Machine-learning estimates, not calculations

[ML-estimated r2SCAN+rVV10] C2/m In2Ge2O7(010) on P3121 Se(10-10): work of separation W_sep = 0.5 J/m2
[ML-estimated r2SCAN+rVV10] AlGaN2 (110) (Pmc21) [wurtzite (10-10)] grown on RbAlF4 (100) (P4/mbm): work of separation W_sep = 1.3 J/m2
[ML-estimated r2SCAN+rVV10] TaB2 (10-12) (P6/mmm) grown on Cu2CdSiTe4 (001) (I-42m) (remark: this method failed a lab check: work of separation): work of separation W_sep = 2 J/m2
[ML-estimated r2SCAN+rVV10] AgAlS2 (110) (I-42d) grown on ZnSiN2 (100) (Pna21): work of separation W_sep = 1.4 J/m2
[ML-estimated r2SCAN+rVV10] CuS2 (110) (Pa-3) grown on LaCuOS (102) (P4/nmm) (remark: this method failed a lab check: work of separation): work of separation W_sep = 0.8 J/m2
[ML-estimated r2SCAN+rVV10] HoTl (110) (Pm-3m) grown on LaRh2 (110) (Fd-3m): work of separation W_sep = 3.1 J/m2
[ML-estimated r2SCAN+rVV10] Pnma SrNbO3(010) on Fm-3m YN(100) (remark: this method failed a lab check: work of separation): work of separation W_sep = 1.9 J/m2
[ML-estimated r2SCAN+rVV10] P-3m1 TiSe2(0001) on I4/mcm Ta2Ni(110): work of separation W_sep = 2.5 J/m2
[ML-estimated r2SCAN+rVV10] VB2 (10-12) (P6/mmm) grown on HfS3 (001) (P21/m) (remark: this method failed a lab check: work of separation): work of separation W_sep = 1.9 J/m2
[ML-estimated r2SCAN+rVV10] PdSi (101) (Pnma) grown on Hf2Si (101) (I4/mcm): work of separation W_sep = 3.2 J/m2
[ML-estimated r2SCAN+rVV10] Au (100) (Fm-3m) grown on WSi2 (001) (I4/mmm): work of separation W_sep = 2.8 J/m2
[ML-estimated r2SCAN+rVV10] NbAs (103) (I41md) grown on ZrTe2 (0001) (P-3m1): work of separation W_sep = 0.5 J/m2
[ML-estimated r2SCAN+rVV10] RuB2 (110) (Pmmn) grown on Si3N4 (10-10) (P63/m) (remark: this method failed a lab check: work of separation): work of separation W_sep = 2.7 J/m2
[ML-estimated r2SCAN+rVV10] TiSi2 (001) (Fddd) grown on Cu2SnTe3 (101) (Imm2): work of separation W_sep = 1.6 J/m2
[ML-estimated r2SCAN+rVV10] Pm-3m Ba3SnO(100) on P42/mnm MoO2(001): work of separation W_sep = 1.7 J/m2
[ML-estimated r2SCAN+rVV10] In (110) (I4/mmm) grown on RuAl (110) (Pm-3m): work of separation W_sep = 2.8 J/m2
[ML-estimated r2SCAN+rVV10] NbSb2 (10-1) (C2/m) grown on ZrNi3 (0001) (P63/mmc): work of separation W_sep = 2.4 J/m2
[ML-estimated r2SCAN+rVV10] FeAl6 (001) (Cmcm) grown on Pt2Si (101) (I4/mmm): work of separation W_sep = 3 J/m2
[ML-estimated r2SCAN+rVV10] RuAl (110) (Pm-3m) grown on CdF2 (110) (Fm-3m) (remark: this method failed a lab check: work of separation): work of separation W_sep = 1.5 J/m2
[ML-estimated r2SCAN+rVV10] P63/mmc Ti2AlN(0001) on C2/m NbAs2(001): work of separation W_sep = 4.2 J/m2
[ML-estimated r2SCAN+rVV10] Rh (001)/MoC (10−10) interface (remark: this method has passed no lab check, and failed one on pairs that react): work of separation W_sep = 5.4 J/m2
[ML-estimated r2SCAN+rVV10] NbSi2 (10-11) (P6222) grown on Ga2O3 (01-12) (R-3c) (remark: this method failed a lab check: work of separation): work of separation W_sep = 1.9 J/m2
[ML-estimated r2SCAN+rVV10] TiTe2 (0001) (P-3m1) grown on Zr5Ge3 (10-10) (P63/mcm): work of separation W_sep = 2 J/m2
[ML-estimated r2SCAN+rVV10] Cmcm ScGe(001) on Fd-3m PrPt2(100): work of separation W_sep = 2.7 J/m2
[ML-estimated r2SCAN+rVV10] Zr (0001)/PtSi (111) interface (remark: this method has passed no lab check, and failed one on pairs that react): work of separation W_sep = 4.2 J/m2
[ML-estimated r2SCAN+rVV10] LaCu2 (10-11) (P6/mmm) grown on Na (111) (Im-3m): work of separation W_sep = 0.9 J/m2
[ML-estimated r2SCAN+rVV10] AgGaSe2 (110) (I-42d) grown on CaSe (100) (Fm-3m): work of separation W_sep = 0.5 J/m2
[ML-estimated r2SCAN+rVV10] TiSe2 (0001) (P-3m1) grown on CuI (110) (F-43m) (remark: this method failed a lab check: work of separation): work of separation W_sep = 0.2 J/m2
[ML-estimated r2SCAN+rVV10] MoB (001) (I41/amd) grown on C (111) (Fd-3m) (remark: this method failed a lab check: work of separation): work of separation W_sep = 5.3 J/m2
[ML-estimated r2SCAN+rVV10] ZrPtGe (001) (Pnma) grown on Tl (10-11) (P63/mmc): work of separation W_sep = 1.7 J/m2
[ML-estimated r2SCAN+rVV10] ZrTe2 (0001) (P-3m1) grown on MgAu (111) (Pm-3m): work of separation W_sep = 0.9 J/m2
[ML-estimated r2SCAN+rVV10] NdMg2 (111) (Fd-3m) grown on GaN (10-10) (P63mc) (remark: this method failed a lab check: work of separation): work of separation W_sep = 2.7 J/m2